Machine-learning estimates.

1. Nb4H6Mn2O6 in P21/c: ML-DFT-HSE06 clamped-ion dielectric permittivity ε(∞) 8.6
2. GdSiS3 in P21/c: ML-r²SCAN and r²SCAN+rVV10 clamped-ion dielectric permittivity ε(∞) 6.28
3. BaMn2Sb2 (barium manganese antimonide) in P-3m1: ML-r²SCAN+rVV10 and HSE06 clamped-ion dielectric permittivity ε(∞) 9.8
4. Cs2LuCl5 in Pnma: ML-DFT-HSE06 clamped-ion dielectric permittivity ε(∞) 2.74
5. cobalt metasilicate in R-3c: ML-DFT-HSE06 clamped-ion dielectric permittivity ε(∞) 3.47
6. Nd3WO6(TlO3) in Pbam: ML-DFT-HSE06 clamped-ion dielectric permittivity ε(∞) 4.50
7. Ba2NiTeO6 in R3: ML-r²SCAN+U and HSE06 clamped-ion dielectric permittivity ε(∞) 3.88
8. Cr4P4SeS3O12 in C2/m: ML-r²SCAN+rVV10 and PBEsol+U clamped-ion dielectric permittivity ε(∞) 4.04
9. silver antimony sulfide in P3m1: ML-r²SCANh clamped-ion dielectric permittivity ε(∞) 10.2
10. Pd6TlF12 (palladium thallium fluoride) in P-1: ML-DFT-HSE06 clamped-ion dielectric permittivity ε(∞) 4.02
11. Al2Ge5BrN7 in P1: ML-DFT-r2SCAN ε_elec from r2SCAN 5.22
12. BaLi2Se2 (barium lithium selenide) in C2: ML-DFT-HSE06 clamped-ion dielectric permittivity ε(∞) 4.60
13. CsCuZrSeS2 in Pc: ML-r²SCAN and r²SCAN+rVV10 clamped-ion dielectric permittivity ε(∞) 7.07
14. SrNbVO6 in C2/m: ML-DFT-r2SCAN clamped-ion dielectric permittivity ε(∞) 4.04
15. AlSiO3 in P-31m: ML-r²SCANh clamped-ion dielectric permittivity ε(∞) 2.91
16. NaPrO2 in R-3m: ML-DFT-r2SCAN clamped-ion dielectric permittivity ε(∞) 3.58